ML estimates.

ML-HSE run on Er3CuSiS7 (C2/m) finished: electronic permittivity = 6.35
ML-r²SCAN run on Cu2BeGeS4 (I-42m) finished: electronic permittivity = 7.92
ML-HSE run on CaAl2S4 (Fddd) finished: electronic permittivity = 4.42
ML-HSE run on Tl2MgMnO6 (R3) finished: electronic permittivity = 5.76
ML-r²SCAN run on LiSbS2 (C2/c) finished: electronic permittivity by r2SCAN = 9.5
ML-r²SCAN run on KBa2Nb3O10 (P4/mmm) finished: electronic permittivity = 4.59
ML-r²SCAN run on Hg2CdSeS2 (Imm2) finished: electronic permittivity by r2SCAN = 9.5
ML-HSE run on SrTi5O11 (P21/c) finished: electronic permittivity = 4.91
ML-r²SCAN run on potassium thioantimonite (P213) finished: electronic permittivity by r2SCAN = 3.71
ML-r²SCAN run on Ce3MnGaS7 (P63) finished: electronic permittivity = 6.66
ML-r²SCAN run on Fr2NaYCl6 (Fm-3m) finished: electronic permittivity by r2SCAN = 2.78
ML-HSE run on ZrGe7O16 (Immm) finished: electronic permittivity = 3.96
ML-r²SCAN run on Bi7Nb3O18 (C2/m) finished: electronic permittivity by r2SCAN = 6.13
ML-HSE run on LaBiO2Se (P21/m) finished: electronic permittivity = 6.16
ML-r²SCAN run on Ca2AsO4Cl (P1) finished: electronic permittivity by r2SCAN = 2.96
ML-HSE run on langbeinite thallium cadmium sulfate finished: electronic permittivity = 2.93
ML-HSE run on silver orthovanadate (P-43n) finished: electronic permittivity = 4.52
ML-HSE06, on the structure from r²SCAN+U run on MnTiZrO5 (Pnma) finished: electronic permittivity = 4.12
ML-r²SCAN and r²SCAN+rVV10 run on LaYTeSe2 (I41md) finished: electronic permittivity = 7.14
ML-r²SCAN and r²SCAN+rVV10 run on SBr3Cl (Pmn21) finished: electronic permittivity = 4.58
ML-r²SCAN+U and HSE06 run on BaHoCo4O7 (Cmc21) finished: electronic permittivity = 4.42
ML-r²SCAN run on Nb3TeI4Cl3 (P212121) finished: electronic permittivity = 6.94
ML-HSE run on CaSr2As2 (Pnma) finished: electronic permittivity = 7.19
ML-r²SCAN run on bismuth orthovanadate (Cmcm) finished: electronic permittivity by r2SCAN = 4.86